Estimates, from a fitted model

# ML-estimated volume per atom [Å³]; ML-estimated linear thermal expansion coefficient [10⁻⁶ K⁻¹]; ML-estimated θ_D [kelvin]; ML-estimated modulus of compression [GPa]
CrAgTe2 = 25 11.4 143 45.6
K0.9Tl0.1Ag3Te2 = 27 28.9 134 30.6
La2Te3MoS12 = 25 15.8 219 30.3
Ta0.2V0.8C = 9.6 8.0 809 297
BIrSe = 14.5 7.5 302 138
RbGaF4 = 14.9 18.7 334 46.9
Eu0.89Ba0.11O = 17.5 15.2 332 101
Cd3P4H2O14 = 11.7 10.5 389 65
TeC6O6 = 15.0 23.6 215 11.0
GaNa12Si4NO = 23 30.0 327 30.3
CsNaBr2 = 35 42.6 154 15.9
Li2Ca3 = 35 32.8 240 16.0
RbDy2AgSe4 = 27 14.7 204 47.6
Si2H5Sb3N4SeBr4 = 20 21.1 183 18.0
triclinic NaLiH10C2N2 (#2) = 8.9 30.2 409 14.7
Ba5MnP2H6O6 = 16.6 14.6 261 40.3
TiPH9C2Br2O5 = 11.9 24.4 265 15.7
CsVH4O2F4 = 12.8 20.8 273 22.8
Rb2LuAgCl6 = 29 25.0 171 26.1
Rb4Sb2Au7 = 30 29.4 121 27.4
NiSb3As2F27 = 14.2 25.1 226 16.7
Rb2Pr4Cu4Se9 = 25 17.2 215 44.2
BaSr2C2O6F2 = 14.2 20.3 361 60
Ba4Si20Cu3 = 20 10.6 380 80
Br14Mo6Sn = 29 26.1 129 16.4
Ba2VNO3 = 17.3 13.6 293 67
Cs2Ga2Sb3 = 37 21.7 157 21.0
NaTaS3 = 21 19.7 240 43.3
SnH8B4I4 = 19.0 29.3 148 11.0
Li3RbTe2 = 28 30.6 216 20.9
H4WBr2O3 = 14.4 23.0 202 18.7
Ru7Cs5NdO7S = 21 17.1 214 53